ZrMn5Ga7 (Imm2), (110) surface | ML-r2SCAN | WF 4.39 eV
(010) triclinic Ca4HfMn3Si4O20 surface (P-1) | ML-r2SCAN | E_vac − E_VBM 6.22 eV
(201) tetragonal Ta2ReO2 surface (P4/mbm) | an ML model of the study of adsorption in HSE06 (starting from r2SCAN's structures) | N adsorption energy (HSE06) -1.94 eV
tetragonal K2CdBr4 (I4/mmm) | ML-HSE06 | estimated bandgap 3.48 eV
cubic SrCaZnIn (F-43m) | ML-r2SCAN | room-temperature resistivity 26.4 micro-ohm cm
Gd2O3(110) contacted by Fe(110) | ML-r2SCAN+rVV10 with HSE06 band edges (remark: this method failed a lab check; 4f levels left out) | Schottky barrier height for electrons 1.60 eV
double-layer Zr5P2S4 | ML-r2SCAN+rVV10 (remark: this method failed a lab check) | work of adhesion (Wad) 0.374 J/m2
tetragonal Rb2V3O8 (P4bm), at 300 K | ML-r2SCAN+U | isotopically pure lattice thermal conductivity 0.84 W/m·K
I4/m XeIF7(001) on C2/c V2Se9(110) | ML-r2SCAN+rVV10 with HSE06 band edges | valence-band offset (film minus the substrate) -3.15 eV
triclinic C16H13NO3Se (P-1) | ML-r2SCAN+rVV10 | average electron effective mass 6.5 mₑ
bilayer Zr2AsTe2 | ML-r2SCAN+rVV10 (remark: this method failed a lab check) | work of adhesion (Wad) 0.359 J/m2
triclinic K2Se2O7 (P1) | ML-r2SCAN and HSE06 | static relative permittivity 5.92
(210) orthorhombic DyScSe3 surface (Pnma) | ML-r2SCAN+rVV10 (remark: 4f levels left out) | E_vac − E_VBM 5.82 eV
InGaS2Cl2 (P21) | ML-HSE06 | formation energy from the elements -0.99 eV per atom
Pt(111) bonded to MgSiN2(010) | ML-r2SCAN+rVV10 with HSE06 band edges | Schottky barrier height for electrons 3.38 eV
amorphous Zr23.4Ti7.9Ba3.1O65.6 | ML-r2SCAN+rVV10 (remark: a learned potential made the glass) | Young's modulus 120 GPa
(101) monoclinic C3H3O3N3 surface (C2/c) | ML-r2SCAN | E_vac − E_VBM 7.38 eV
Li2V2SeS3 (Pmc21), (120) surface | ML-r2SCAN+rVV10 | E_vac − E_VBM 4.67 eV
triclinic K16PdTi15S40 (P1), H_i center | an ML model of the study of a defect (r2SCAN, against HSE06's band edges) (remark: further charges may be stable) | defect formation energy E_f (EF at midgap, most favorable chemical potentials) 0.31 eV
triclinic Na3Al(PO4)2 (P-1) | ML-HSE06 | estimated bandgap 6.67 eV
rhombohedral MgAl2Te2Se2 (R-3m) | ML-G0W0 with spin-orbit coupling | estimated bandgap 3.13 eV
junction between Zn0.4375Cd0.5625Se and Al0.3125Ga0.6875As0.5Sb0.5 grown on MgSe(001) | ML-HSE06 + SOC (remark: this method failed a lab check) | conduction-band offset (second layer minus the first layer) 0.65 eV
amorphous SiAsSeS (atomic ratio Si:As:Se:S = 6:19:65:10) | ML-r2SCAN+D3 (remark: a learned potential made the glass) | energy of formation per atom -0.07 eV per atom
RbVTeO6 (P-31c), at 300 K | ML-r2SCAN | isotopically pure lattice thermal conductivity 2.99 W/m·K